Surrogate-model predictions

AlB2-type YSi2 (10-11)/hexagonal NbSi2 (10-11) stack; surrogate r²SCAN+rVV10; work of separation W_sep 2.23 J/m^2
palmierite-type Ba3V2O8 (0001)/monoclinic ScAl3N4 (010) [wurtzite (11-20)] stack; surrogate r²SCAN+rVV10; work of separation W_sep 0.82 J/m^2
Pm-3m Ti3AlN(110) on Fm-3m YSe(100); surrogate r²SCAN+rVV10; work of separation W_sep 2.36 J/m^2
trigonal PtSe2 (0001)/rhombohedral SrSn2As2 (0001) stack; surrogate r²SCAN+rVV10; work of separation W_sep 0.38 J/m^2